Machine-learning estimates, not calculations

| crystal | theory | remark | result |
|---|---|---|---|
| P21/m HfS3(001) on I4/mcm Ba3SiO5(001) | ML-r2SCAN+rVV10 | - | work of separation (WoS) 0.44 J/m² |
| I4/mmm NbGa3(112) on P63/mmc LiO(0001) | ML-r2SCAN+rVV10 | this method failed a lab check: work of separation | work of separation (WoS) 0.81 J/m² |
| I41/amd Sn(110) on Imm2 SrSi6N8(110) | ML-r2SCAN+rVV10 | this method failed a lab check: work of separation | work of separation (WoS) 1.6 J/m² |
| P63/mmc Pt2B(0001) on P-1 Mg2V2O7(010) | ML-r2SCAN+rVV10 | this method failed a lab check: work of separation | work of separation (WoS) 0.91 J/m² |
| B2 ErMg (110) with a monoclinic Ni3Sn4 (001) overlayer | ML-r2SCAN+rVV10 | - | work of separation (WoS) 2.54 J/m² |
| P6/mmm MgB2(10-11) on R-3m Sb(0001) | ML-r2SCAN+rVV10 | - | work of separation (WoS) 0.85 J/m² |
| Im-3m Ta(110) on I41/amd TbPO4(110) | ML-r2SCAN+rVV10 | this method failed a lab check: work of separation | work of separation (WoS) 1.69 J/m² |
| Pm-3m MgPd(111) on I41/amd MoB(001) | ML-r2SCAN+rVV10 | - | work of separation (WoS) 3.12 J/m² |
| tetragonal Th2N2Te (102) with a hexagonal Sr (0001) overlayer | ML-r2SCAN+rVV10 | this method failed a lab check: work of separation | work of separation (WoS) 0.85 J/m² |
| half-Heusler LiZnP (110) with a tetragonal Bi2O2Se (103) overlayer | ML-r2SCAN+rVV10 | - | work of separation (WoS) 0.76 J/m² |
| R-3m RbSmO2(0001) on P-31m CdAs2O6(10-11) | ML-r2SCAN+rVV10 | - | work of separation (WoS) 0.72 J/m² |
| hexagonal FeSn (10-10) with a tetragonal Hf2Ge (112) overlayer | ML-r2SCAN+rVV10 | - | work of separation (WoS) 3 J/m² |
| delafossite PtCoO2 (0001) with a cubic ZrRu (111) overlayer | ML-r2SCAN+rVV10 | - | work of separation (WoS) 5.54 J/m² |
| zinc-blende BeTe (100) with a cubic Fe (110) overlayer | ML-r2SCAN+rVV10 | this method failed a lab check: work of separation | work of separation (WoS) 1.71 J/m² |
| L12 NbRh3 (100) with a tetragonal Zr3Te (110) overlayer | ML-r2SCAN+rVV10 | - | work of separation (WoS) 5.16 J/m² |
| Ni(001) on NiGe(111) (MnP structure) | ML-r2SCAN+rVV10 | this method has passed no lab check, and failed one on pairs that react | interfacial cleavage energy 3.68 J/m² |
| Fm-3m NiSi2(111) on Pnma MoO3(100) | ML-r2SCAN+rVV10 | this method failed a lab check: work of separation | work of separation (WoS) 1.41 J/m² |
| fcc Pd (111) with a cubic Mo3Ge (100) overlayer | ML-r2SCAN+rVV10 | - | work of separation (WoS) 4.27 J/m² |
| cubic Sc3InN (100) with a fcc Ac (100) overlayer | ML-r2SCAN+rVV10 | - | work of separation (WoS) 1.57 J/m² |
| P63/mmc ScTe(10-11) on Fm-3m Au(100) | ML-r2SCAN+rVV10 | - | work of separation (WoS) 2.61 J/m² |
| trigonal Ni2In3 (01-11) with a cubic LaNi2 (110) overlayer | ML-r2SCAN+rVV10 | - | work of separation (WoS) 2.29 J/m² |
| PbFCl-type NdOCl (001) with a cubic HfRu (110) overlayer | ML-r2SCAN+rVV10 | this method failed a lab check: work of separation | work of separation (WoS) 0.7 J/m² |
| rhombohedral ZnPdF6 (0001) with a hexagonal K3P (0001) overlayer | ML-r2SCAN+rVV10 | - | work of separation (WoS) 2.47 J/m² |
| tetragonal BaWO4 (101) with a cubic Ir (111) overlayer | ML-r2SCAN+rVV10 | this method failed a lab check: work of separation | work of separation (WoS) 0.65 J/m² |